Within ML-r²SCAN+rVV10, a film of PbTiO3(100) (Pm-3m) on Bi2O2Se(112) (I4/mmm) (remark: this method failed a lab check) is found to have a work per unit area to separate the interface into two free surfaces of 1.12 J/m^2.
Within ML-r²SCAN+rVV10, Ra3Gd2MoO9 (radium gadolinium molybdenum oxide) (P-3m1) is found to have a me* of 1.13 m0.